Machine-learning estimates, not calculations

ML-predicted HSE06 run on monoclinic HfO2, nearest-neighbor pair of interstitial Fe and In replacing a Hf atom finished: pair binding energy for a Fermi level at mid-gap = 0.49 eV
ML-predicted HSE06 run on θ-Al2O3 [C2/m], W substituting for Al and one C atom in place of a host O atom on neighbouring sites finished: binding energy associated with C_O(-1) + W_Al(0) → C_O–W_Al(-1) = 2.23 eV